These calculated values have been blurred a little, so none is exact

Q: What does approximate HSE06 give for a single B atom replacing Si and B on the Si sublattice on neighbouring sites in silicon?
A: The complex binding energy with E_F at mid-gap is -1.02 eV.

Task: estimate the approximate HSE06 result for a single F interstitial paired with Ca on the Zr sublattice at nearest-neighbour distance in monoclinic ZrO2 (remark: Ca_Zr–F_i(-1) can rearrange into a lower defect; the host may rearrange around Ca_Zr–F_i(-1); Ca_Zr–F_i can rearrange into a lower defect; the host may rearrange around Ca_Zr(0); F_i(+1) can rearrange into a lower defect; F_i can rearrange into a lower defect).
Answer: binding energy (positive if they attract) (Fermi level at the host's own trapped hole's level) 0.5 eV

Q: What does approximate HSE06 give for a vacancy on the Ga site beside an O_N substitution in wurtzite GaN?
A: The energy gain upon O_N(+1) + v_Ga(-1) → O_N–v_Ga(0) is 2.06 eV.

Q: What does approximate HSE06 give for a complex of a Ti_Hf substitution and an O_i interstitial in monoclinic HfO2?
A: The binding energy of the -4 complex is -0.19 eV.

Q: What does approximate HSE06 give for the C_O-Mg_Si complex in low quartz (SiO2) (remark: C_O–Mg_Si(+1) may not be converged)?
A: The binding energy of the pair in charge state +1 is 7.78 eV.

Task: estimate the approximate HSE06 result for Be on Ga's site next to Be on Ga's site in β-Ga2O3.
Answer: binding energy for all-neutral constituents 0.34 eV